Every entry in this file is a machine-learned estimate of what the listed functional would return, not a calculated or measured result. Some random noise has been added.

With the ML-predicted DFT (r2SCAN) functional, the segregation energy (negative when the best interface site is more stable than a site inside the semiconductor) for magnesium at a site normally held by Si at the AuGa (relaxed from COD 9008926)/SiGe(100) interface (remark: an idealized interface) works out to about -2.1 eV.
Applied to an interface between Pd2Ge (Fe2P type) and Si(111) containing a single tungsten interstitial (remark: an idealized interface), ML-predicted DFT (r2SCAN) gives the interface segregation energy (lowest-energy interface site minus semiconductor bulk site) as about -2.0 eV.
The segregation energy (negative when the best interface site is more stable than a site inside the semiconductor) for one carbon atom in an interstitial position placed at the WSi2-on-SiGe(100) interface (remark: an idealized interface), according to ML-predicted DFT (r2SCAN), is about -3.1 eV.
The predicted dopant segregation energy (best interface site relative to the semiconductor interior, negative if the interface is preferred) for a single tellurium atom replacing Si at the interface that Si(110) forms with SrSi (remark: an idealized interface), using ML-predicted DFT (r2SCAN), is -2.51 eV.
As for one vanadium atom in an interstitial position at the interface of SiGe(110) with an overlayer of Ti5Ge3 (remark: an idealized interface), the bulk-to-interface segregation energy with ML-predicted DFT (r2SCAN) comes out at -1.5 eV.
The dopant segregation energy (positive if the dopant prefers the semiconductor interior to every interface site) that ML-predicted DFT (r2SCAN) assigns to the TiGe2/Si(111) interface with indium on a host lattice site (remark: an idealized interface) is -1.4 eV.
The entry for sodium at an interstitial site at the RhSi/Si(100) interface (remark: an idealized interface) records the ML-predicted DFT (r2SCAN) segregation energy (dopant energy at the best interface site minus that inside the semiconductor) as -2.5 eV.
ML-predicted DFT (r2SCAN) predicts the segregation energy (best interface site versus semiconductor bulk, negative values favour pile-up) for antimony on a host lattice site at the plane of contact between ZrGe and SiGe(100) (remark: an idealized interface) to be -1.31 eV.
The ML-predicted DFT (r2SCAN) data give the segregation energy (dopant energy at the best interface site minus that inside the semiconductor) for platinum at an interstitial site at the boundary between SiGe(100) and a film of Y2O3 (remark: an idealized interface; a learned potential made the glass) as about -0.8 eV.
Question: For substitutional carbon at the interface of SiGe(100) with an overlayer of ErSi (remark: an idealized interface), what is the energy of segregation (dopant at the optimal interface site minus dopant in the semiconductor) in ML-predicted DFT (r2SCAN)? Answer: -1.8 eV.
The ML-predicted DFT (r2SCAN) data give the dopant segregation energy for a single ruthenium interstitial located at the Si(111)/PtGe (MnP type) boundary (remark: an idealized interface) as about -1.9 eV.
For the YPd3/Ge(100) interface with the Cr_i defect (remark: an idealized interface), the bulk-to-interface segregation energy at the ML-predicted DFT (r2SCAN) level of theory is -1.26 eV.
As for one niobium atom in an interstitial position in the interfacial region of Pd5B2/Si(111) (remark: an idealized interface), the solute segregation energy (energy with the dopant at its preferred interface site less that with it in the semiconductor) with ML-predicted DFT (r2SCAN) comes out at -1.99 eV.
This section concerns a single aluminum atom replacing Si sitting between the Yb (fcc) film and the Si(100) surface (remark: an idealized interface), whose segregation energy (final minus initial energy as the dopant leaves the semiconductor interior for the best interface site) in ML-predicted DFT (r2SCAN) is -1.1 eV.
ML-predicted DFT (r2SCAN) | Er3Si5 (AlB2 type with ordered vacancies) on Si(110) with nitrogen at a site normally held by Si at the interface (remark: an idealized interface) | segregation energy per dopant atom | about -3.8 eV
